Q: What does ML-r2SCAN+U give for CdCrV₄O₁₂ (Cmm2, no. 35)?
A: The me* is 8.3 m0.